Neural-network predictions for materials that may not exist

When MnSnV2O8 [#11] is calculated with ML-r2SCAN+U, the largest on-site spin moment (sphere-integrated) is 4.13 Bohr magnetons.
We ran ML-r2SCAN+U+rVV10 on MoS2F8 [#2] and found that its total magnetic moment per atom is 0.001 μ_B/atom.
We ran ML-r²SCAN on TaMo8 [#139] (remark: probably metallic, and in good metals electrons carry most of the heat) and found that its κ_min is 1.15 W/(m K).
We ran ML-r²SCAN on Y5Si4 [#14] and found that its elastic constant C66 is 49.3 GPa.
When Bi2Zn9Te4S8 [#42] is calculated with ML-r2SCAN + SOC, the SOC-induced valence-band spin splitting is 8.13 meV.
We ran ML-r2SCAN with HSE06 band edges on Ni3B on ZnO(10-10) (remark: this method failed a lab check) and found that its hole barrier height is 2.51 eV.
When O2CuGa3 [#8] is calculated with ML-r²SCAN, the ε2^inter(0.75 eV) is 15.9.
We ran ML-r²SCAN on Rh2NiP4 [#227] and found that its optical dielectric constant (real part, 633 nm) is 5.7.
When Ga4Cu2Zr3 [#12] is calculated with ML-r²SCAN, the total DOS at the Fermi energy is 0.416 per eV per atom.
We ran ML-r²SCAN on K10Ti3Te9Mo4O50 [#12] and found that its estimated direct band gap is 2.65 eV.
When LaY2PdPt2In3 [Amm2] is calculated with ML-r²SCAN, the spectral width of the hyperbolic regime is 0.000 eV.
We ran ML-r²SCAN on PaMn2 [Fd-3m] and found that its luminous transmittance of a 10 nm thick film is 15.8 %.